Estimates for ideal, clean interfaces

surrogate r2SCAN+rVV10 gives MgAg(100)/SrMoO4(001) (remark: this method failed a lab check: work of separation) a work of separation W_sep of 0.82 J/m².
surrogate r2SCAN+rVV10 predicts that P-6m2 TaN(11-20) on P63/mmc Ru(10-11) has a work of separation W_sep of 4.55 J/m².